At the ML-r2SCAN + spin-orbit coupling level, Ge1 K2 O2 S1 [C2/m, no. 12] shows a k-linear spin-splitting coefficient of the valence band of 0.000 eV Å.
At the ML-r2SCAN + spin-orbit coupling level, Sc2WO6 [P-31m] shows a k-linear spin-splitting coefficient of the valence band of 0.000 eV Å.
According to ML-r2SCAN + spin-orbit coupling, B2 P1 Sb1 [Cm, no. 8] has a k-linear spin-splitting coefficient of the valence band of 0.212 eV Å.
According to ML-r2SCAN + spin-orbit coupling, Cd2 Cl9 Rb3 Sr1 [P4/ncc, no. 130] has a k-linear spin-splitting coefficient of the valence band of 0.000 eV Å.
At the ML-r2SCAN + spin-orbit coupling level, Co1 Cs1 Na1 O1 [P21/m, no. 11] shows a k-linear spin-splitting coefficient of the valence band of 0.000 eV Å.
According to ML-r2SCAN + spin-orbit coupling, As1 Li5 Se4 [P-1, no. 2] has a k-linear spin-splitting coefficient of the valence band of 0.000 eV Å.
At the ML-r2SCAN + spin-orbit coupling level, Na4Sn3GeP4 [R3m] shows a k-linear spin-splitting coefficient of the valence band of 0.186 eV Å.
According to ML-r2SCAN + spin-orbit coupling, As2 Pt1 Se6 Tl2 [P-3, no. 147] has a k-linear spin-splitting coefficient of the valence band of 0.000 eV Å.